## hexagonal ZrTe(10-10) contact to cubic BN(110)
ML-r2SCAN+rVV10 with HSE06 band edges results
remark: this method failed a lab check
hole barrier: 2.89 eV

## P-6m2 WC(10-10) on Pnma Ca2SiO4(100)
ML-r2SCAN+rVV10 with HSE06 band edges results
remark: this method failed a lab check
hole barrier: 1.80 eV

## hexagonal YSi2(10-10) contact to orthorhombic BaSiO3(001)
ML-r2SCAN+rVV10 with HSE06 band edges results
remark: this method failed a lab check
hole barrier: 4.54 eV

## hexagonal Ti2AlC(0001) contact to rhombohedral BaTiF6(11-20)
ML-r2SCAN+rVV10 with HSE06 band edges results
remark: this method failed a lab check
hole barrier: 6.16 eV

## tetragonal Zr9S2(001) contact to tetragonal ZrO2(100)
ML-r2SCAN+rVV10 with HSE06 band edges results
remark: this method failed a lab check
hole barrier: 4.63 eV

## cubic ZrB12(111) contact to rhombohedral GaF3(0001), lattice match 2
ML-r2SCAN+rVV10 with HSE06 band edges results
remark: this method failed a lab check
hole barrier: 6.11 eV

## rhombohedral Zr3O(10-11) contact to orthorhombic InVO4(011)
ML-r2SCAN+rVV10 with HSE06 band edges results
remark: this method failed a lab check
hole barrier: 3.91 eV

## orthorhombic MoP2(010) contact to cubic ZnTe(100)
ML-r2SCAN+rVV10 with HSE06 band edges results
remark: this method failed a lab check
hole barrier: 0.56 eV

## hexagonal Ru7B3(0001) contact to Se4O9(0001) [R-3]
ML-r2SCAN+rVV10 with HSE06 band edges results
remark: this method failed a lab check
hole barrier: 2.91 eV

## hexagonal NiSb(10-10) contact to monoclinic Bi2In4S9(001)
ML-r2SCAN+rVV10 with HSE06 band edges results
remark: this method failed a lab check
hole barrier: 1.61 eV

## Fm-3m Pd(111) on I4/mcm KN3(001)
ML-r2SCAN+rVV10 with HSE06 band edges results
remark: this method failed a lab check
hole barrier: 2.18 eV

## P21/c MoO2(10-1) on F-43m ZnS(111)A
ML-r2SCAN+rVV10 with HSE06 band edges results
remark: this method failed a lab check
hole barrier: 1.11 eV